Surrogate-model predictions for possibly hypothetical materials.

We ran ML-r2SCAN+rVV10 on strontium tin arsenide (SrSn2As2) in No. 164 and found that its density ρ is 5.47 g/cm3. We ran ML-r2SCAN meta-GGA on intermetallic LaMgNiAl2 in No. 44 and found that its minimum unscreened plasma frequency is 3.83 eV. We ran ML-r2SCAN meta-GGA on GdLaO3 in R-3 (at 300 K) and found that its κL at 100 nm grain size is 3.41 W m⁻¹ K⁻¹. We ran ML-r2SCAN meta-GGA on intermetallic Sc4CoNi3 in No. 123 and found that its intensity reflection coefficient at 633 nm is 38.9 %.